SrCuRuO$_{6}$ (strontium copper ruthenium oxide) (space group P312, no. 149) by ML-PBEsol+U => largest shear thickness coupling k2 1.8 %
AlPS$_{2}$Se$_{2}$ (space group P1, no. 1) by ML-r2SCAN+rVV10 and r2SCAN => largest shear thickness coupling k2 1.0 %